Estimated by a model fitted to DFT

ML-r2SCAN+rVV10 run on P4/nmm LaOF(100) on Pca21 PtGeSe(010) finished: work of separation = 0.48 J/m²
ML-r2SCAN+rVV10 run on Cmcm YGe(111) on Fm-3m Pb(111) finished: work of separation = 1.19 J/m²
ML-r2SCAN+rVV10 run on rhombohedral Ba2NF(0001) covered by TaN(10-10) [P-6m2] (remark: this method failed a lab check: work of separation) finished: work of separation = 0.98 J/m²
ML-r2SCAN+rVV10 run on TiSi2(010) [Cmcm] covered by CaCu5-type YCo5(0001) finished: work of separation = 4.53 J/m²
ML-r2SCAN+rVV10 run on enargite Cu3AsS4(010) covered by hcp Tl(10-11) (remark: this method failed a lab check: work of separation) finished: work of separation = 0.77 J/m²
ML-r2SCAN+rVV10 run on rock-salt NdTe(100) covered by cubic HfRu(110) finished: work of separation = 2.03 J/m²
ML-r2SCAN+rVV10 run on tetragonal Ni3P(110) covered by bcc Mo(100) finished: work of separation = 4.01 J/m²
ML-r2SCAN+rVV10 run on sulvanite-type Cu3TaTe4(100) covered by PbFCl-type BaHCl(001) finished: work of separation = 0.44 J/m²